| compound | symmetry | theory | result |
|---|---|---|---|
| Ni2Sn5Ru4Rh4 | R-3, #148 | ML-DFT (r2SCAN) | imaginary dielectric function ε_2 (interband only) at 1.25 eV 34.9 |
| Ca4V3Zn | P4/mmm, #123 | ML-DFT (r2SCAN) | imaginary dielectric function ε_2 (interband only) at 0.75 eV 33.8 |
| Hf2InC | R3m | ML-DFT (r2SCAN) | imaginary dielectric function ε_2 (interband only) at 3 eV 12.8 |
| SrTb2Br8 | C2/m, #12 | ML-r²SCAN+rVV10 | ΔE(VB1–VB2) 0.134 eV |